| formula | symmetry | method | second-order elastic constant C12 [GPa] |
|---|---|---|---|
| Li5IrPt4In6 | Pmm2, no. 25 | ML-r²SCAN+rVV10 | 84 |
| In3Si3SbAs2S12 | P2_1, no. 4 | ML-DFT (r2SCAN) | 12 |
| ScTiC2 | P6_3/mmc, no. 194 | ML-DFT (r2SCAN) | 118 |
| MnPt3Al2 | P-3m1 | ML-DFT (r2SCAN) | 153 |
| Sc4CuS2 | Cmcm, no. 63 | ML-DFT (r2SCAN) | 71 |
| La8GeSe3S3 | P4/mmm, no. 123 | ML-r²SCAN+rVV10 | 41 |
| La3Ag4V4O2 | I4/mmm, no. 139 | ML-DFT (r2SCAN) | 64 |
| Zr2S3 | R-3, no. 148 | ML-DFT (r2SCAN) | 43 |
| Cu3Zn4Al | C2/m, no. 12 | ML-DFT (r2SCAN) | 99 |
| Ga4H9NaO7 | P-1, no. 2 | ML-r²SCAN+rVV10 | 20 |
| ScW2MoS8 | Pmm2, no. 25 | ML-r²SCAN+rVV10 | 28 |
| SrCrO3 | P2_1/m, no. 11 | ML-r²SCAN+U | 94 |
| Os3Ge | I-42m, no. 121 | ML-DFT (r2SCAN) | 238 |
| Ce5Sc5Cu6 | Amm2, no. 38 | ML-DFT (r2SCAN) | 46 |
| Sr4CaAl6SnAu2 | P-6m2, no. 187 | ML-DFT (r2SCAN) | 31 |
| LuCo(BO3)2 | Pc, no. 7 | ML-r²SCAN+U | 135 |